monolayer PtSe2 on Ru(10-11) | ML-r²SCAN+rVV10 with HSE06 band edges (remark: this method failed a lab check) | n-type SBH: 1.23 eV
RhTe2/ML Bi2Se3 junction | ML-r²SCAN+rVV10 with HSE06 band edges (remark: this method failed a lab check) | n-type SBH: -0.38 eV
Hf(0001)/ML MoSSe (S side down) junction | ML-r²SCAN+rVV10 with HSE06 band edges (remark: this method failed a lab check) | n-type SBH: 0.80 eV
TiTe2/ML ZrSe2 junction | ML-r²SCAN+rVV10 with HSE06 band edges (remark: this method failed a lab check) | n-type SBH: 0.26 eV
Ti2CCl2/ML phosphorene junction | ML-r²SCAN+rVV10 with HSE06 band edges (remark: this method failed a lab check) | n-type SBH: 0.81 eV
RuAl(110)/ML phosphorene junction | ML-r²SCAN+rVV10 with HSE06 band edges (remark: this method failed a lab check) | n-type SBH: 0.43 eV
Pt(100)/ML BiOI junction | ML-r²SCAN+rVV10 with HSE06 band edges (remark: this method failed a lab check) | n-type SBH: -0.25 eV
monolayer GaS on ZrSiTe | ML-r²SCAN+rVV10 with HSE06 band edges (remark: this method failed a lab check) | n-type SBH: 1.33 eV
Pd(100)/ML WSSe (S side down) junction | ML-r²SCAN+rVV10 with HSE06 band edges (remark: this method failed a lab check) | n-type SBH: 0.91 eV
graphite/ML InSe junction | ML-r²SCAN+rVV10 with HSE06 band edges (remark: this method failed a lab check) | n-type SBH: 0.45 eV
Pd(100)/ML BiOCl junction | ML-r²SCAN+rVV10 with HSE06 band edges (remark: this method failed a lab check) | n-type SBH: 0.01 eV
monolayer Bi2Te3 on ZrC(100) | ML-r²SCAN+rVV10 with HSE06 band edges (remark: this method failed a lab check) | n-type SBH: -0.75 eV
NiSi2(111)/ML antimonene junction | ML-r²SCAN+rVV10 with HSE06 band edges (remark: this method failed a lab check) | n-type SBH: 0.89 eV
Sc(0001)/ML PtTe2 junction | ML-r²SCAN+rVV10 with HSE06 band edges (remark: this method failed a lab check) | n-type SBH: 1.00 eV
PtTe/ML MoSi2N4 junction | ML-r²SCAN+rVV10 with HSE06 band edges (remark: this method failed a lab check) | n-type SBH: 1.08 eV
monolayer antimonene on Ir(100) | ML-r²SCAN+rVV10 with HSE06 band edges (remark: this method failed a lab check) | n-type SBH: 1.00 eV
ZrSiS/ML GaSe junction | ML-r²SCAN+rVV10 with HSE06 band edges (remark: this method failed a lab check) | n-type SBH: 1.49 eV
VS2/ML MoSSe (Se side down) junction | ML-r²SCAN+rVV10 with HSE06 band edges (remark: this method failed a lab check) | n-type SBH: 1.66 eV
monolayer PdSe2 on Ag(110) | ML-r²SCAN+rVV10 with HSE06 band edges (remark: this method failed a lab check) | n-type SBH: 0.69 eV
Ir(111)/ML ZrS3 junction | ML-r²SCAN+rVV10 with HSE06 band edges (remark: this method failed a lab check) | n-type SBH: 0.26 eV
TiN(100)/ML WSi2N4 junction | ML-r²SCAN+rVV10 with HSE06 band edges (remark: this method failed a lab check) | n-type SBH: 0.08 eV
Tl(10-10)/ML ZrSe3 junction | ML-r²SCAN+rVV10 with HSE06 band edges (remark: this method failed a lab check) | n-type SBH: 0.38 eV
Co(10-10)/ML HfS2 junction | ML-r²SCAN+rVV10 with HSE06 band edges (remark: this method failed a lab check) | n-type SBH: 0.37 eV
Cu3Au(111)/ML PtS2 junction | ML-r²SCAN+rVV10 with HSE06 band edges (remark: this method failed a lab check) | n-type SBH: 0.96 eV
Ir(111)/ML BiOI junction | ML-r²SCAN+rVV10 with HSE06 band edges (remark: this method failed a lab check) | n-type SBH: -0.29 eV
monolayer Bi2Se3 on Ru(10-11) | ML-r²SCAN+rVV10 with HSE06 band edges (remark: this method failed a lab check) | n-type SBH: -0.52 eV
ZrSiS/ML MoS2 junction | ML-r²SCAN+rVV10 with HSE06 band edges (remark: this method failed a lab check) | n-type SBH: 0.74 eV
Td-MoTe2/ML WS2 junction | ML-r²SCAN+rVV10 with HSE06 band edges (remark: this method failed a lab check) | n-type SBH: 0.95 eV
PtTe2/ML phosphorene junction | ML-r²SCAN+rVV10 with HSE06 band edges (remark: this method failed a lab check) | n-type SBH: 0.53 eV
Hf(0001)/ML PtTe2 junction | ML-r²SCAN+rVV10 with HSE06 band edges (remark: this method failed a lab check) | n-type SBH: 1.01 eV
Au(111)/ML α-In2Se3 (tetrahedral In down) junction | ML-r²SCAN+rVV10 with HSE06 band edges (remark: this method failed a lab check) | n-type SBH: 0.56 eV
AuAl2(111)/ML SnS junction | ML-r²SCAN+rVV10 with HSE06 band edges (remark: this method failed a lab check) | n-type SBH: 0.85 eV